amorphous Fe19Zr14B21C46 was studied in ML-DFT-r2SCAN (remark: a learned potential made the glass), where its ρ equals 5.83 g cm⁻³.

Within ML-DFT-r2SCAN, a Zr3Au contact on germanium(100) is found to have a γ_int of -0.60 J/m².

Within ML-DFT-r2SCAN, EuPdZr3 [No. 107] is found to have a compression modulus of 75 GPa.

a R3m molybdenum disulfide (0001)/R-3m calcium uranate (01-12) stack was studied in ML-r2SCAN+rVV10 (remark: this method failed a lab check), where its work of separation per unit area equals 0.37 J/m².

amorphous Hf0.56B0.28Si0.16O0.744N0.744 was studied in ML-r2SCAN+rVV10 (remark: a learned potential made the glass), where its ΔEf equals -2.29 eV/atom.

Within ML-DFT-r2SCAN, KTlReF6 [No. 163] is found to have a static relative permittivity of 7.6.

Within an ML model of a learned potential, amorphous (Y2O3)0.357(Al2O3)0.25(Ta2O5)0.179(SiO2)0.214 is found to have a ρ of 5.07 g cm⁻³.

Within ML-DFT-r2SCAN, Rb2LiH3 [Cmce] is found to have an effective mass of holes of 2.64 m0.